Estimates, from a fitted model

Columns: ML-estimated transverse sound velocity [km s⁻¹]; ML-estimated T_m [kelvin]
Cd2Ge2Sb3P is 2.1 790
Si0.06Os0.94 is 3.3 2900
BaMn2N2 (barium manganese nitride) is 3.0 1700
Al0.9Si0.1 (aluminum silicide) is 3.3 890
La5Fe2Te2 (lanthanum iron telluride) is 1.8 1300
Cu0.24Ag0.76InTe2 (copper silver indium telluride) is 1.6 1000
NdP2Pd4 is 2.2 1500
Zr2Er2O7 (zirconium erbium oxide) is 3.7 2500
Li2AlO (lithium aluminum oxide) is 4.7 1200
tetragonal intermetallic TmRh2In2 (I4/mmm, tetragonal) is 2.0 1600
Ca3Ga2Sb4 (calcium gallium antimonide) is 2.3 1200
H7FC6N4 is 2.2 410
Y5Si1.35Ge1.65 is 3.3 2100
Cs2AgAs (cesium silver arsenide) is 1.2 850
Ba2SnRu2Se7 (barium tin ruthenium selenide) is 1.7 1300
Sr2ZnAs2 (strontium zinc arsenide) is 2.5 1500